Estimated by a model fitted to DFT

Ta2B(001)/ZrAl3(001)
functional: ML-r2SCAN+rVV10
work of separation: 4.27 J/m²